Estimated by a model fitted to DFT

We ran estimated r2SCAN+rVV10 on trigonal SnSe2(0001) covered by hexagonal YB2(10-11) (remark: this method failed a lab check: work of separation) and found that its work of separation W_sep is 2.16 J/m2. We ran estimated r2SCAN+rVV10 on post-perovskite CaPtO3(110) covered by t-ZrO2(100) and found that its work of separation W_sep is 2.68 J/m2. We ran estimated r2SCAN+rVV10 on orthorhombic Sb2Se3(100) covered by cubic HgF2(100) and found that its work of separation W_sep is 0.93 J/m2. When wurtzite-stannite Cu2HgSiSe4(010) covered by trigonal SnSe2(0001) is calculated with estimated r2SCAN+rVV10, the work of separation W_sep is 0.3 J/m2. When YB6(111) (calcium hexaboride structure) covered by Cd(0001) is calculated with estimated r2SCAN+rVV10 (remark: this method has passed no lab check, and failed one on pairs that react), the work of separation W_sep is 0.9 J/m2. We ran estimated r2SCAN+rVV10 on Cr(110) on BeAl2O4(100) (olivine structure) (remark: this method failed a lab check: a work of adhesion's change between two substrates) and found that its work of separation W_sep is 1.78 J/m2. When I4/mcm RbN3(112) on I4/mcm SrS2(112) is calculated with estimated r2SCAN+rVV10, the work of separation W_sep is 0.9 J/m2. When Fm-3m YP(100) on Cmcm Pd3Te2(010) is calculated with estimated r2SCAN+rVV10, the work of separation W_sep is 1.67 J/m2. When Ca(111) on GaN(10−10) (wurtzite structure) is calculated with estimated r2SCAN+rVV10 (remark: this method failed its lab check), the work of separation W_sep is 2.03 J/m2. We ran estimated r2SCAN+rVV10 on P4/nmm TaMoN(001) on Fm-3m BaO(100) (remark: this method failed a lab check: work of separation) and found that its work of separation W_sep is 0.96 J/m2. When Pm-3m NdCd(110) on F-43m ZnSe(110) is calculated with estimated r2SCAN+rVV10 (remark: this method failed a lab check: work of separation), the work of separation W_sep is 1.66 J/m2. We ran estimated r2SCAN+rVV10 on orthorhombic Ti6Ge5(010) covered by orthorhombic ZrGe2(010) and found that its work of separation W_sep is 2.8 J/m2. We ran estimated r2SCAN+rVV10 on rhombohedral Al4C3(0001) covered by rhombohedral Ti2O3(0001) (remark: this method failed a lab check: work of separation) and found that its work of separation W_sep is 1.55 J/m2. We ran estimated r2SCAN+rVV10 on pyrite-type PtAs2(100) covered by cubic InP(100) and found that its work of separation W_sep is 1.79 J/m2. When cubic BeSe(110) covered by hexagonal LiPd(10-10) is calculated with estimated r2SCAN+rVV10 (remark: this method failed a lab check: work of separation), the work of separation W_sep is 1.17 J/m2. We ran estimated r2SCAN+rVV10 on Pm-3m YPd3(110) on Pm-3m TbHg(100) and found that its work of separation W_sep is 3.52 J/m2. We ran estimated r2SCAN+rVV10 on LiCl(110) (rock salt structure) covered by Tl(0001) (remark: this method failed a lab check: a work of adhesion's change between two substrates) and found that its work of separation W_sep is 0.31 J/m2. When cubic LiBr(100) covered by TiO2(112) (I4_1/amd) is calculated with estimated r2SCAN+rVV10, the work of separation W_sep is 0.68 J/m2. When P-Ti3AlC(111) covered by AlB2-type ThNi2(10-11) is calculated with estimated r2SCAN+rVV10, the work of separation W_sep is 3.77 J/m2. We ran estimated r2SCAN+rVV10 on trigonal SrSb2O6(10-11) covered by CsCl-type VTc(110) (remark: this method failed a lab check: work of separation) and found that its work of separation W_sep is 2.84 J/m2. When monoclinic Ba3As14(010) covered by rhombohedral Pt2Te3(0001) is calculated with estimated r2SCAN+rVV10 (remark: this method failed a lab check: work of separation), the work of separation W_sep is 0.25 J/m2. We ran estimated r2SCAN+rVV10 on orthorhombic MoGe2(001) covered by orthorhombic RuB2(001) and found that its work of separation W_sep is 3.96 J/m2. When monoclinic BiO2(111) covered by rhombohedral CdCl2(0001) is calculated with estimated r2SCAN+rVV10, the work of separation W_sep is 0.28 J/m2. We ran estimated r2SCAN+rVV10 on hexagonal Nb2GaC(0001) covered by antifluorite Ir2P(100) and found that its work of separation W_sep is 6.62 J/m2. When tetragonal Ti3Ge(101) covered by tetragonal Ta5Ge3(101) is calculated with estimated r2SCAN+rVV10, the work of separation W_sep is 4.05 J/m2. When monoclinic MgWO4(010) covered by orthorhombic Ag2SiO3(001) is calculated with estimated r2SCAN+rVV10, the work of separation W_sep is 0.53 J/m2. When hexagonal Mg(10-10) covered by hexagonal Cd(10-11) is calculated with estimated r2SCAN+rVV10, the work of separation W_sep is 1.35 J/m2. When P-3m1 SrZn2As2(10-11) on P63/mmc Li3As(10-10) is calculated with estimated r2SCAN+rVV10, the work of separation W_sep is 0.67 J/m2. We ran estimated r2SCAN+rVV10 on HfC(001) (rock salt structure) covered by Pt3Sn(111) (remark: this method has passed no lab check, and failed one on pairs that react) and found that its work of separation W_sep is 2.59 J/m2. When cubic ZnGa2O4(100) covered by face-centered cubic Th(100) is calculated with estimated r2SCAN+rVV10 (remark: this method failed a lab check: work of separation), the work of separation W_sep is 3.36 J/m2. We ran estimated r2SCAN+rVV10 on trigonal Ac2O3(0001) covered by monoclinic CoGe(110) (remark: this method failed a lab check: work of separation) and found that its work of separation W_sep is 1.35 J/m2. When trigonal BaMg2As2(0001) covered by orthorhombic ZrTe5(010) is calculated with estimated r2SCAN+rVV10 (remark: this method failed a lab check: work of separation), the work of separation W_sep is 0.34 J/m2.